crystal, theory, remark, result
"InGaAs (62.5% In)/In₀.₃₁₂₅Al₀.₂₅Ga₀.₄₃₇₅As₀.₁₂₅Sb₀.₈₇₅, coherently strained to (001)-oriented InAs", ML-HSE06 + SOC, this method failed a lab check, ΔE_v (In₀.₆₂₅Ga₀.₃₇₅As relative to In₀.₃₁₂₅Al₀.₂₅Ga₀.₄₃₇₅As₀.₁₂₅Sb₀.₈₇₅) -0.41 eV
"InGaP (81.25% In)/MgS, coherently strained to (110)-oriented InP", ML-HSE06 + SOC, this method failed a lab check, ΔE_v (In₀.₈₁₂₅Ga₀.₁₈₇₅P relative to MgS) 1.89 eV
Ge/Zn0.8125Cd0.1875S on InP(001), ML-HSE06 + SOC, this method failed a lab check, ΔE_v (Ge relative to Zn₀.₈₁₂₅Cd₀.₁₈₇₅S) 1.76 eV
"ZnSeTe (50% Te)/In₀.₂₅Al₀.₁₂₅Ga₀.₆₂₅As, coherently strained to (001)-oriented AlAs₀.₆₈₇₅P₀.₃₁₂₅", ML-HSE06 + SOC, this method failed a lab check, ΔE_v (ZnSe₀.₅Te₀.₅ relative to In₀.₂₅Al₀.₁₂₅Ga₀.₆₂₅As) -0.20 eV
"InGaAs (37.5% In)/SiGe (93.75% Ge), coherently strained to (110)-oriented Si", ML-HSE06 + SOC, this method failed a lab check, ΔE_v (In₀.₃₇₅Ga₀.₆₂₅As relative to Si₀.₀₆₂₅Ge₀.₉₃₇₅) -0.31 eV
In0.25Ga0.75As/Al0.6875Ga0.3125As on GaAs(001), ML-HSE06 + SOC, this method failed a lab check, ΔE_v (In₀.₂₅Ga₀.₇₅As relative to Al₀.₆₈₇₅Ga₀.₃₁₂₅As) 0.50 eV
"SiGe (31.25% Ge)/SiGe (6.25% Ge), coherently strained to (001)-oriented Si₀.₆₈₇₅Ge₀.₃₁₂₅", ML-HSE06 + SOC, this method failed a lab check, ΔE_v (Si₀.₆₈₇₅Ge₀.₃₁₂₅ relative to Si₀.₉₃₇₅Ge₀.₀₆₂₅) 0.15 eV
"SiGe (53.125% Ge)/SiGe (25% Ge), coherently strained to (110)-oriented Ge", ML-HSE06 + SOC, this method failed a lab check, ΔE_v (Si₀.₄₆₈₇₅Ge₀.₅₃₁₂₅ relative to Si₀.₇₅Ge₀.₂₅) 0.15 eV